crystal & space group & method & result \\
\hline
P6/mmm NbAu2(11-20) on Pm-3m SrTiO3(110) & - & ML-r2SCAN+rVV10 & shortest distance across 1.93 Å \\
rhombohedral Zr$_{2}$RhAl$_{3}$ & R$\bar{3}$m & ML-r2SCAN & universal anisotropy index 0.032 \\